## La6GeAs2Te3 in C2/m
ML-r²SCAN+rVV10 results
energy of formation: -1.79 eV per atom

## C14H14Br2O4Fe in Cmmm
ML-r²SCAN+rVV10 results
energy of formation: -0.25 eV per atom

## Cd2InNbN4 in Pmn21
ML-r²SCAN+rVV10 results
energy of formation: -0.35 eV per atom

## Ca4SnTeI2 in P2/m
ML-r²SCAN+rVV10 results
energy of formation: -1.40 eV per atom

## Hg3Ag in C2/m
ML-r²SCAN results
energy of formation: 0.03 eV per atom

## Sr2GaGeP in P21/m
ML-HSE06 results
energy of formation: -0.80 eV per atom

## Sc2Ti2Co15 in I4/mmm
ML-r²SCAN results
energy of formation: -0.17 eV per atom

## SrCaU2O8 in R-3m
ML-r²SCAN results
energy of formation: -3.48 eV per atom